ML-DFT (r2SCAN) predicts that TbGaTeO6 (P-31c) (at 300 K) has a phonon thermal diffusivity Dph of 3.8 mm²/s.

ML-r²SCAN+U predicts that CrTiSbO6 (P42nm, tetragonal) (temperature: 300 K) has a phonon thermal diffusivity Dph of 8 mm²/s.

ML-r²SCAN+U gives BaFe(BrO4)2 (P-1, triclinic) (temperature: 300 K) a phonon thermal diffusivity Dph of 0.6 mm²/s.

ML-DFT (r2SCAN) gives Li5Ta2B3O12 (P-1, triclinic) (temperature: 300 K) a phonon thermal diffusivity Dph of 1.4 mm²/s.

ML-r²SCAN+rVV10 gives Mg2AlAgSe3S (Cm, monoclinic) (temperature: 300 K) a phonon thermal diffusivity Dph of 1.2 mm²/s.

ML-r²SCAN+U predicts that Ba2PdF8 (C2/m, monoclinic) (temperature: 300 K) has a phonon thermal diffusivity Dph of 0.6 mm²/s.

ML-r²SCAN+U gives MnFeMoS3O3 (P42nm) (at 300 K) a phonon thermal diffusivity Dph of 2.9 mm²/s.

ML-r²SCAN+rVV10 predicts that NaTmTe2 (R-3m, rhombohedral) (temperature: 300 K) has a phonon thermal diffusivity Dph of 2.1 mm²/s.

ML-DFT (r2SCAN) gives AgAsHgSnSe4 (I-4, tetragonal) (temperature: 300 K) a phonon thermal diffusivity Dph of 0.28 mm²/s.

ML-DFT (r2SCAN) predicts that PrAlCO (P63mc) (at 300 K) has a phonon thermal diffusivity Dph of 6 mm²/s.

ML-r²SCAN+rVV10 gives BaRaAs2 (P-6m2, hexagonal) (temperature: 300 K) a phonon thermal diffusivity Dph of 2.0 mm²/s.

ML-r²SCAN+U predicts that Na2MnBr4 (Pbam, orthorhombic) (temperature: 300 K) has a phonon thermal diffusivity Dph of 0.5 mm²/s.